Neural-network predictions for possibly hypothetical materials

## tetragonal NiRu₆Si (P4/mmm)
ML-r2SCAN results
magnetisation: 0.091 T